1. Hf4Ni2SbAs in Pm: ML-r²SCAN spin polarization at E_F -2 %